Estimated by a model fitted to DFT

compound; system; functional; remark; E(0/-) - E_VBM [eV]
monoclinic HfO₂; Be_Hf–Sr_Hf complex; ML-estimated HSE06 hybrid DFT; shallow levels aren't counted; 1.32